Machine-learning estimates, not calculations

## bixbyite yttrium(III) oxide in #206, diffusion of yttrium-site potassium via yttrium vacancies, charge state -5
surrogate r²SCAN results
migration barrier: 2.58 eV

## 4H-carborundum in #186, migration of the indium interstitial, charge state +3
ML-r²SCAN results
migration barrier: 2.35 eV

## θ-aluminium oxide in #12, migration of the selenium interstitial, charge state 0
estimated HSE06 results
migration barrier: 0.26 eV

## rhombohedral lithium metatantalate in #161, migration of the tellurium interstitial, charge state +2
ML-predicted r²SCAN results
migration barrier: 1.53 eV

## zinc-blende ZnS in #216, migration of the copper interstitial, charge state +2
ML-estimated r²SCAN results
migration barrier: 0.52 eV

## Si3N4 in P63/m, Cd migration by the interstitial mechanism, β-phase, charge +1
ML-predicted r²SCAN results
migration barrier: 0.12 eV

## BeO in P63mc, Hf migration by the interstitial mechanism, wurtzite, charge +2
ML-HSE06 results
migration barrier: 2.17 eV

## zinc-blende ZnSe in #216, migration of the tungsten interstitial, charge state +4
ML-HSE06 results
migration barrier: 1.6 eV